Compound & Symmetry & Case & Method & Remark & Result \\
\hline
amorphous Al54Te37N9 oxide & - & - & ML-r2SCAN+rVV10 & a learned potential made the glass & Young's modulus 78 GPa \\
In3AlO6 (indium aluminum oxide) & No. 206 & Cu-on-Al substitution, in the growth that favours it most & ML-r2SCAN with HSE06 band edges & further charges may be stable & formation energy with Fermi level in mid gap 1.00 eV \\
Ca3AlGa3Ni3Ru2 & No. 2 & - & ML-DFT-r2SCAN & - & plasma frequency 2.87 eV \\
Hf3TiN (hafnium titanium nitride) & No. 6 & - & ML-DFT-r2SCAN & - & phonon-limited resistivity at 300 K 66 μΩ cm \\